- amorphous Ga0.9Y0.1O1.5/GaN interface: ML-r2SCAN with hybrid band edges (remark: a learned potential made the glass; this method failed a lab check) electron barrier 0.49 eV
- amorphous Ti0.9Ba0.1O1.9 on GaN: ML-r2SCAN with hybrid band edges (remark: a learned potential made the glass; this method failed a lab check) electron barrier 0.83 eV
- amorphous Ge0.6Si0.4O2 on InP: ML-r2SCAN with hybrid band edges (remark: a learned potential made the glass; this method failed a lab check) electron barrier 2.49 eV
- amorphous Zr0.9Al0.1O1.95/InAs interface: ML-r2SCAN with hybrid band edges (remark: a learned potential made the glass; this method failed a lab check) electron barrier 2.95 eV
- amorphous Al0.6Si0.4N1.13 on Si: ML-r2SCAN with hybrid band edges (remark: a learned potential made the glass; this method failed a lab check) electron barrier 1.19 eV
- amorphous Nb0.5Nd0.5O1.71N0.19/AlGaAs2 interface: ML-r2SCAN with hybrid band edges (remark: a learned potential made the glass; this method failed a lab check; 4f levels left out) electron barrier 0.41 eV
- amorphous SixSn1−xO2 (x = 0.7)/Si interface: ML-r2SCAN with hybrid band edges (remark: a learned potential made the glass; this method failed a lab check) electron barrier 0.90 eV
- amorphous La0.8Ta0.2O1.7/1L MoTe2 interface: ML-r2SCAN with hybrid band edges (remark: a learned potential made the glass; this method failed a lab check) electron barrier 3.04 eV
- amorphous Hf0.6Nd0.4O1.8 on GaN: ML-r2SCAN with hybrid band edges (remark: a learned potential made the glass; this method failed a lab check; 4f levels left out) electron barrier 1.76 eV
- amorphous BGaO3/1L MoS2 interface: ML-r2SCAN with hybrid band edges (remark: a learned potential made the glass; this method failed a lab check) electron barrier 1.34 eV
- amorphous Lu0.8Si0.2O1.6/1L MoTe2 interface: ML-r2SCAN with hybrid band edges (remark: a learned potential made the glass; this method failed a lab check) electron barrier 2.52 eV
- amorphous Zr0.7Dy0.3O1.85/GaN interface: ML-r2SCAN with hybrid band edges (remark: a learned potential made the glass; this method failed a lab check; 4f levels left out) electron barrier 1.40 eV
- amorphous SiSnO4/GaN interface: ML-r2SCAN with hybrid band edges (remark: a learned potential made the glass; this method failed a lab check) electron barrier 0.31 eV
- amorphous Hf0.9P0.1O2.05/InGaSb2 interface: ML-r2SCAN with hybrid band edges (remark: a learned potential made the glass; this method failed a lab check) electron barrier 3.14 eV
- amorphous B2Sr2O5 on monolayer WSe2: ML-r2SCAN with hybrid band edges (remark: a learned potential made the glass; this method failed a lab check) electron barrier 2.95 eV
- amorphous B0.9Y0.1O0.91N0.39/4H-SiC interface: ML-r2SCAN with hybrid band edges (remark: a learned potential made the glass; this method failed a lab check) electron barrier 2.79 eV